Predictions of a model fitted to DFT for possibly hypothetical materials

film of cubic LaN(100) on tetragonal Cu2ZnGeSe4(001) by ML-r2SCAN+rVV10 with HSE06 band edges => valence offset (film less substrate) -0.01 eV
CuSe2/Si(111), with H segregation by ML-r2SCAN => interface energy -0.04 J/m²
crystalline AlTaIr2 on amorphous HfO2 with 2 O/nm² between them by ML-r2SCAN (remark: a learned potential made the glass) => unrelaxed work of separation 3.63 J/m²
OsTc3N2 (P-6m2, No. 187) by ML-r2SCAN => estimated band gap 0.00 eV
NiGe/H-terminated diamond(110) by ML-r2SCAN => interface energy 0.50 J/m²
MgTi3V2Ge2O16 (C2/m), interstitial Au by an ML model of the study of a defect (r2SCAN, against HSE06's band edges, with one trapped carrier's self-interaction removed) (remark: further charges may be stable) => defect's formation energy in mid-gap, under the growth that favours it 1.65 eV
KTbS4 (P4/nbm) by ML-HSE06 (remark: 4f levels left out) => estimated band gap 1.99 eV
Cu2Al9 (P21/c), Al and Cu on each other's sites, charge: 0 by ML-r2SCAN => energy to exchange two nearby atoms 0.90 eV